- Mg2AgBO4 (I-42m, no. 121): ML-evGW0 estimated electronic band gap 4.1 eV
- NbKSe2 (P2_1/m, no. 11): ML-HSE06 estimated electronic band gap 0.6 eV